Machine-learning estimates, not calculations

| Formula | Space group | Case | Functional | Binding energy (positive if they attract) (between neutral defects) [eV] |
|---|---|---|---|---|
| diamond cubic Si | Fd3̄m | Pd-Zn pair (Pd_Si–Zn_Si) | ML-predicted HSE06 | 1.97 |
| wurtzite GaN | P63mc | Hf on Ga's site next to Sb on Ga's site | estimated HSE06 | -0.25 |